Properties predicted by machine learning for possibly hypothetical materials

Calculations on the Dy-Ga-Cu-Pd compound Dy$_{4}$Ga$_{8}$CuPd$_{7}$ (P4/mbm, No. 127) with ML-r2SCAN yield a room-temperature resistivity of 44.5 micro-ohm cm.

With ML-HSE06 + spin-orbit coupling, we obtain for the GaSb$_{0.5}$As$_{0.5}$/GaSb$_{0.125}$As$_{0.875}$ heterojunction on GaSb(001) (remark: this method failed a lab check) a valence-band edge of GaAs$_{0.5}$Sb$_{0.5}$ above that of GaAs$_{0.875}$Sb$_{0.125}$ of 0.04 eV.

Calculations on the (100) surface of K3Cd2F7 (I4/mmm) with ML-r2SCAN yield a surface energy σ of 0.37 J/m2.

Calculations on the Ba-Ca-Mg-Ir compound BaCaMg$_{2}$Ir$_{4}$ (Pmma, No. 51) with ML-r2SCAN yield a K$_{0}$ of 74 GPa.

With an ML model of the study of adsorption in HSE06+D4 (starting from r2SCAN's structures), we obtain for a (0001)-oriented surface of Hf$_{2}$YMoC$_{4}$ (hafnium yttrium molybdenum carbide) (R$\bar{3}$m, No. 166) a ΔE$_{ads}$ of H (HSE06-D4) of -1.21 eV.

Calculations on NiCoTe$_{4}$ (2L) with ML-r2SCAN+rVV10 (remark: this method failed a lab check) yield a separation energy per unit area of 0.712 J/m2.

Calculations on a-Ga$_{0.3}$Ba$_{0.26}$Al$_{0.22}$Sn$_{0.22}$O$_{1.48}$ with ML-r2SCAN (remark: a learned potential made the glass) yield an ε$_{s}$ of 11.8.

Calculations on the CaS(100) [Fm$\bar{3}$m]/Zn$_{3}$Mo$_{2}$O$_{9}$(001) [P2$_{1}$/m] heterointerface with ML-r2SCAN+rVV10 with HSE06 band edges yield a valence-band edge of CaS above that of Zn$_{3}$Mo$_{2}$O$_{9}$ of 1.52 eV.

With ML-r2SCAN, we obtain for ZrPOsSe<sub>3</sub> (P2<sub>1</sub>/c) a high-frequency dielectric constant ε$_{∞}$ (r2SCAN) of 15.2.

With ML-r2SCAN+rVV10, we obtain for a (0001)-oriented surface of Ti-Sc compound TiSc$_{2}$ (P$\bar{3}$m1, No. 164) a work function φ of 3.70 eV.

Calculations on LaB$_{6}$/AlGaSb$_{2}$(110) with ML-r2SCAN with HSE06 band edges (remark: this method failed a lab check) yield a barrier height Φ$_{Bn}$ of 0.46 eV.

Calculations on the Ti-Co-Ga compound TiCoGa$_{2}$ (Pmmn, No. 59) with ML-r2SCAN yield a shear modulus μ of 72 GPa.

Calculations on a (110)-oriented surface of CaTi$_{2}$O$_{5}$ (calcium titanium oxide) (Cmcm, No. 63) with ML-r2SCAN+U yield a VBM depth below vacuum of 6.47 eV.

Calculations on MgZn$_{2}$I$_{6}$ (magnesium zinc iodide) (Fdd2, No. 43) with ML-r2SCAN+rVV10 yield a shear modulus μ of 6.1 GPa.

With ML-r2SCAN+rVV10, we obtain for GeH$_{4}$Se (I4$_{1}$22, No. 98) an E$_{f}$ of 0.00 eV/atom.

Calculations on TiSi/Cd$_{2}$SeTe(110) with ML-r2SCAN yield an areal energy density of the interface of 0.77 J/m2.